Rough figures, taken from calculations and perturbed at random

According to approximate HSE06, Ge on In's site next to Hf on In's site in bixbyite In2O3 (Ia-3) has a binding energy (positive if they attract) (Fermi level at the host's own trapped hole's level) of -0.13 eV.
At the approximate HSE06 level, the fluorine-vacancy pair (F_O–V_O) in α-alumina (remark: F_O–v_O(-2) has rearranged away from the named sites) shows a transition level below conduction band (-1/-2) of 0.29 eV.
According to approximate r²SCAN, P_i diffusion in cadmium telluride (CdTe) (q = -1) (remark: In r2SCAN, at the highest saddle, a mostly filled level lies 0.28 eV above the host's conduction edge, so with that method's gap the defect may not hold this charge there) has a migration barrier (in all three dimensions) of 1.03 eV.
According to approximate HSE06, the calcium-strontium pair (Ca_Zr–Sr_Zr) in monoclinic zirconia (remark: the host may rearrange around Ca_Zr–Sr_Zr(+1); a lower state of Ca_Zr–Sr_Zr(+1) may be missing; the host may rearrange around Ca_Zr(0); the host may rearrange around Sr_Zr(0)) has a binding energy (positive if they attract) (Ca_Zr(0) + Sr_Zr(0) + h⁺ → Ca_Zr–Sr_Zr(+1)) of 1.62 eV.
According to approximate HSE06, vacancy-assisted diffusion of substitutional nitrogen on sulfur sites in molybdenum disulfide (MoS2) (P6_3/mmc) (bulk 2H, q = +1) (remark: In r2SCAN, at the highest saddle, a mostly empty level lies below the host's valence edge, so the defect may not quite hold this charge there) has a migration barrier (within the (0 0 1) plane) of 3.37 eV.
According to approximate r²SCAN, Cr migration by the interstitial mechanism in Si3N4 (P63/m) (β-phase, charge +2, unpaired electrons: 4) has a migration barrier (along [0 0 1]) of 0.55 eV.
According to approximate HSE06, the titanium-vacancy pair (Ti_Hf–V_O) in polar orthorhombic hafnium oxide (Pca2_1) has a binding energy (positive if they attract) (Fermi level at mid-gap) of 0.65 eV.
At the approximate HSE06 level, the sulfur-zinc pair (S_As–Zn_Ga) in gallium arsenide (GaAs) shows a binding energy (positive if they attract) (S_As(+1) + Zn_Ga(-1) → S_As–Zn_Ga(0)) of 0.64 eV.
At the approximate r²SCAN level, In_i diffusion in calcium fluoride (CaF2) (Fm-3m) (fluorite-type, q = +1) (remark: r2SCAN's barrier changed by -0.34 eV from the smaller supercell to the larger, so it may not be converged in the cell's size) shows a migration barrier (in all three dimensions) of 1.16 eV.
At the approximate HSE06 level, N on O's site next to a vacancy of O in hexagonal La2O3 (P-3m1) (remark: a level of N_O–v_O may be missing) shows a transition level below conduction band (-2/-3) of 0.05 eV.
At the approximate HSE06 level, the germanium-hafnium pair (Ge_Y–Hf_Y) in cubic yttrium oxide (Ia-3) shows a transition level above valence band (0/-1) of 5.07 eV.
According to approximate HSE06, the carbon-nitrogen pair (C_Si–N_C) in 4H-silicon carbide has a binding energy (positive if they attract) (C_Si(0) + N_C(+1) → C_Si–N_C(+1)) of 0.19 eV.
At the approximate HSE06 level, La on Hf's site next to a vacancy of O in HfZrO4 (Pc) (an ordered alloy) shows a binding energy (positive if they attract) (La_Hf(-1) + v_O(+2) → La_Hf–v_O(+1)) of 0.99 eV.
According to approximate HSE06, the sulfur-vacancy pair (S_N–V_B) in cubic boron nitride (remark: S_N–v_B(0) has rearranged away from the named sites) has a binding energy (positive if they attract) (S_N(+1) + v_B(-1) → S_N–v_B(0)) of 3.66 eV.
At the approximate HSE06 level, the fluorine-oxygen pair (F_i–O_i) in zinc-blende Si0.5Ge0.5 (ordered alloy structure) (remark: F_i(+1) can rearrange into a lower defect; F_i can rearrange into a lower defect) shows a binding energy (positive if they attract) (F_i(+1) + O_i(0) → F_i–O_i(+1)) of 0.43 eV.
According to approximate HSE06, the carbon-gallium pair (C_O–Ga_i) in beta-gallium oxide (C2/m) (remark: C_O–Ga_i(+7) may not be converged; C_O–Ga_i(+6) may not be converged) has a transition level above valence band (+7/+6) of 1.34 eV.